According to ML-r2SCAN+rVV10, CdErCsTe3 (Cmcm, No. 63) has a widest phonon gap of 2 cm-1. According to ML-r2SCAN+U, Mg2ZnNbO6 (P1) has a widest phonon gap of 57 cm-1. At the ML-r2SCAN level, PtCaSr2 (Amm2, No. 38) shows a widest phonon gap of 9 cm-1. According to ML-r2SCAN+rVV10, Cr2MnAg2S6 (C2/m, No. 12) has a widest phonon gap of 2 cm-1. According to ML-r2SCAN+rVV10, HgCs2SiTeSe3 (Cm, No. 8) has a widest phonon gap of 130 cm-1. According to ML-r2SCAN, TiAgAs3O9 (P-1) has a widest phonon gap of 87 cm-1. According to ML-r2SCAN, Ba2BC2O6F3 (Cm, No. 8) has a widest phonon gap of 255 cm-1. According to ML-r2SCAN, SnFCuS3 (P2_1/m, No. 11) has a widest phonon gap of 26 cm-1. At the ML-r2SCAN level, MgCaC (Pnma, No. 62) shows a widest phonon gap of 5 cm-1. According to ML-r2SCAN+rVV10, InZnSbTe (R3m, No. 160) has a widest phonon gap of 3 cm-1. According to ML-r2SCAN, CaSi4Ag2PdAu2 (R3m, No. 160) has a widest phonon gap of 59 cm-1. At the ML-r2SCAN+rVV10 level, V2AgF12 (P-1, No. 2) shows a widest phonon gap of 62 cm-1. According to ML-r2SCAN, Al4GeN3 (Pnma, No. 62) has a widest phonon gap of 18 cm-1. According to ML-r2SCAN, GaFe3 (P6_3/mmc, No. 194) has a widest phonon gap of 0 cm-1. According to ML-r2SCAN+rVV10, MgCaBaP2 (Cmc2_1, No. 36) has a widest phonon gap of 0 cm-1. According to ML-r2SCAN, RuSc2BaGe (P4/nmm, No. 129) has a widest phonon gap of 9 cm-1. According to ML-r2SCAN, AgSm3N (Pm-3m, No. 221) has a widest phonon gap of 122 cm-1. According to ML-r2SCAN+rVV10, Ce4RbK7Cl24 (P-42_1m, No. 113) has a widest phonon gap of 25 cm-1. At the ML-r2SCAN level, Mg5P3 (P6_3/mcm, No. 193) shows a widest phonon gap of 0 cm-1. At the ML-r2SCAN+rVV10 level, RbLa8Sc4Ag3Te20 (P1) shows a widest phonon gap of 12 cm-1. According to ML-r2SCAN, YSc3H8 (Pmma) has a widest phonon gap of 320 cm-1. At the ML-r2SCAN level, Mg2Th3Sr (Pm-3m, No. 221) shows a widest phonon gap of 27 cm-1. At the ML-r2SCAN level, Eu2Ca2Cu3HgO8 (P4/mmm) shows a widest phonon gap of 3 cm-1. According to ML-r2SCAN+rVV10, Ba2CaCd2Ag2P4 (P4/nmm) has a widest phonon gap of 10 cm-1. At the ML-r2SCAN+rVV10 level, AsTi (P-3m1) shows a widest phonon gap of 8 cm-1. At the ML-r2SCAN+U level, Mn2SeO6H2 (C2/c, No. 15) shows a widest phonon gap of 2495 cm-1. At the ML-r2SCAN+U level, A-site-ordered perovskite Fe4Cu3LaO12 shows a widest phonon gap of 13 cm-1. According to ML-r2SCAN, Ra5GaFeO10 (P2) has a widest phonon gap of 41 cm-1. According to ML-r2SCAN, Ni14CuZn3Sc (I-4m2, No. 119) has a widest phonon gap of 5 cm-1. At the ML-r2SCAN+rVV10 level, In2K3Te4 (Pnnm, No. 58) shows a widest phonon gap of 10 cm-1. At the ML-r2SCAN+rVV10 level, In3AgSb2O2 (P-4m2, No. 115) shows a widest phonon gap of 49 cm-1. According to ML-r2SCAN, eta-diiron carbide has a widest phonon gap of 147 cm-1.